Machine-learning estimates, not calculations

ML-estimated HSE06 run on ferroelectric orthorhombic hafnium oxide, rhenium incorporated on the hafnium sublattice next to vanadium in an interstitial position (remark: shallow levels aren't counted) finished: ε(2-/-) − E_v = 4.77 eV